- C16H20O3 (space group P-1): ML-r2SCAN+rVV10 effective mass of holes 11.4 mₑ
- a-ScSiOx (Sc:Si = 60:40): ML-r²SCAN (remark: a learned potential made the glass) ΔE_form -3.34 eV per atom
- In2Cr2O7(SeO3)2·H2O (space group C2/c): ML-r²SCAN effective mass of holes 7.5 mₑ
- LaMgB2Rh6 (space group P3c1): ML-r²SCAN bulk elastic modulus 181 GPa
- K4Rb5Ti2I7Br10 (space group I4/mmm): ML-r2SCAN+rVV10 effective mass of holes 1.53 mₑ
- HLaS2 (space group C2): ML-r²SCAN bulk elastic modulus 40.3 GPa
- a-As–Se–S (50 at.% As, 17 at.% Se and 33 at.% S): ML-r2SCAN+rVV10 (remark: a learned potential made the glass) per-atom formation energy -0.03 eV per atom
- BaSnO3/SrHfO3 on AgTa0.25Nb0.75O3(001): an ML model of a dielectric-dependent hybrid + SOC (remark: this method failed a lab check) conduction-band offset (second layer minus the first layer) 2.95 eV
- TaV2 on silicon(111): ML-r2SCAN with HSE06 band edges (remark: this method failed a lab check) Schottky barrier to the conduction band 0.42 eV
- a-Si–As–Te–Se (27 at.% Si, 14 at.% As, 30 at.% Te and 29 at.% Se): ML-r2SCAN+rVV10 (remark: a learned potential made the glass) Young's modulus E 15.8 GPa
- Zr5Rh2In4 (space group Pbam): ML-r²SCAN formation energy from the elements -0.62 eV per atom
- Hg7Ac2F20 (space group P-1): ML-r2SCAN+rVV10 static εr 12.6
- BaCa4Zn5 (space group P4/mmm): ML-r²SCAN ωp 4.89 eV
- AuSn on β-Ga2O3(100): ML-r2SCAN with HSE06 band edges (remark: this method failed a lab check) Schottky barrier to the conduction band 0.57 eV
- Cs2PbSi (space group I41cd): ML-r²SCAN formation energy from the elements -0.22 eV per atom
- Na4SnF10 (space group C2221): ML-r²SCAN modulus of rigidity 15.8 GPa